# Surrogate-model predictions (not simulated directly)

Calculations on amorphous GeTiOx (Ge:Ti = 74:26) with ML-r²SCAN+rVV10 (remark: a learned potential made the glass) yield a gravimetric density of 3.66 g/cm³. With ML-r²SCAN+rVV10, we obtain for amorphous Si68La32 oxide (remark: a learned potential made the glass) a gravimetric density of 3.81 g/cm³. With ML-r²SCAN+rVV10, we obtain for amorphous Mg63Si25Zn12 oxide (remark: a learned potential made the glass) a gravimetric density of 3.18 g/cm³. Calculations on amorphous Se0.51Sb0.22As0.2Ta0.07 with ML-r²SCAN+rVV10 (remark: a learned potential made the glass) yield a gravimetric density of 5.21 g/cm³. Calculations on amorphous La80Y20 oxide with ML-r²SCAN+rVV10 (remark: a learned potential made the glass) yield a gravimetric density of 5.99 g/cm³. With ML-r²SCAN+rVV10, we obtain for amorphous S0.64Sb0.18Se0.18 (remark: a learned potential made the glass) a gravimetric density of 3.36 g/cm³. With ML-r²SCAN+rVV10, we obtain for amorphous Se0.38Te0.26Ge0.23S0.13 (remark: a learned potential made the glass) a gravimetric density of 4.37 g/cm³. With ML-r²SCAN+rVV10, we obtain for amorphous Sb27Ge34Se39 (remark: a learned potential made the glass) a gravimetric density of 5.19 g/cm³. Calculations on amorphous zirconium aluminum oxynitride (Zr0.55Al0.45O0.762N0.676) with ML-r²SCAN+rVV10 (remark: a learned potential made the glass) yield a gravimetric density of 4.64 g/cm³. Calculations on amorphous GeZrSiOx (Ge:Zr:Si = 74:15:11) with ML-r²SCAN+rVV10 (remark: a learned potential made the glass) yield a gravimetric density of 3.74 g/cm³. Calculations on amorphous Si67B27Al6 with ML-r2SCAN (remark: a learned potential made the glass) yield a gravimetric density of 3.90 g/cm³. With ML-r2SCAN, we obtain for amorphous Fe0.66B0.22P0.12 (remark: a learned potential made the glass) a gravimetric density of 6.91 g/cm³. Calculations on amorphous Bi0.74Pb0.15Si0.11O1.48 with ML-r²SCAN+rVV10 (remark: a learned potential made the glass) yield a gravimetric density of 7.92 g/cm³. Calculations on amorphous Al64Ta30Ti6 oxide with ML-r²SCAN+rVV10 (remark: a learned potential made the glass) yield a gravimetric density of 5.15 g/cm³. Calculations on amorphous Cu0.71Y0.19W0.1 with ML-r2SCAN (remark: a learned potential made the glass) yield a gravimetric density of 8.52 g/cm³. Calculations on amorphous Al0.9La0.07Nb0.03Ox with ML-r²SCAN+rVV10 (remark: a learned potential made the glass) yield a gravimetric density of 3.58 g/cm³.